Surrogate-model predictions

Crystal  Method  Remark  Interfacial work of separation [J m-2]
Ni(111) on V-ended V3Si(111) (A15 structure)  ML-estimated r2SCAN+rVV10  this method has passed no lab check, and failed one on pairs that react  4.45
Ca(111) deposited on SrPd5(10-10)  ML-estimated r2SCAN+rVV10  -  3.59
BaSb2O6(10-12) deposited on SrSb2O6(10-12)  ML-estimated r2SCAN+rVV10  -  2.78
Cu(001)/Si-terminated Mo3Si(110) stack  ML-estimated r2SCAN+rVV10  this method has passed no lab check, and failed one on pairs that react  3.42
Fm-3m Co2MnSn(111) on P63mc CuI(0001)B  ML-estimated r2SCAN+rVV10  this method failed a lab check: work of separation  1.62
Bi(01-12) deposited on GaF3(10-14)  ML-estimated r2SCAN+rVV10  this method failed a lab check: work of separation  0.4
Nb2Se3(10-1) deposited on TiSi(210)  ML-estimated r2SCAN+rVV10  -  0.9
Co2MnSi(110) deposited on Au(111)  ML-estimated r2SCAN+rVV10  -  2.85